These calculated values have been blurred a little, so none is exact.

The approximate DFT-r2SCAN number for the migration energy (E_m) for three-dimensional transport of K migration by the interstitial mechanism in Si (Fd-3m, diamond-cubic, charge +1) is 1.73 eV.
For MoO3 on HfNBr (remark: unreliable, as it has next to no gap), the conduction band discontinuity ΔE_c (positive if higher in MoO3) expected from approximate r²SCAN+rVV10 with HSE06 band edges is about -2.32 eV.
In approximate DFT-HSE06, the E_b (isolated defects minus complex) for Fermi energy at mid-gap associated with Ga at the Sn position paired with the O vacancy in tetragonal tin monoxide is about 0.59 eV.
The approximate DFT-HSE06 result for the E_b (isolated defects minus complex) for neutral defects of Al at the Zn position paired with Al at the Zn position in zinc selenide (ZnSe) is -0.95 eV.
For the O self-interstitial in monoclinic hafnia (P2_1/c), approximate PBE0 gives the transition level ε(+/0) measured from the VBM as about 0.95 eV.
For the interface of In0.125Ga0.875P with Al0.6875Ga0.3125P, (001) orientation, at the in-plane lattice constant of GaP, the approximate HSE06 + SOC conduction band discontinuity ΔE_c (positive if higher in Al0.6875Ga0.3125P) is about -0.54 eV.
Note that the approximate DFT-r2SCAN segregation energy at the most favorable site for C in the Ni matrix (T = 650 K) is -0.93 eV.
For interstitial vanadium diffusion in polar orthorhombic hafnia (5+ charge state), approximate DFT-r2SCAN gives the E_m along [0 0 1] as about 2.0 eV.
Going by approximate DFT-r2SCAN, the per-defect segregation energy for the S-decorated Mo Σ5(310) grain boundary (one S atom in each of interstitial voids 1 and 2) should be -2.2 eV.
For the LaOBr/MoSTe vdW heterojunction (remark: this method failed a lab check: barrier for holes), the valence band discontinuity ΔE_v (positive if higher in MoSTe) expected from approximate r²SCAN+rVV10 with HSE06 band edges is 3.5 eV.
Density functional theory with approximate r²SCAN+rVV10 with HSE06 band edges puts the valence band discontinuity ΔE_v (positive if higher in PtTeSe) for the PtTeS/PtTeSe vdW heterojunction (remark: this method failed a lab check: barrier for holes) at about 0.38 eV.
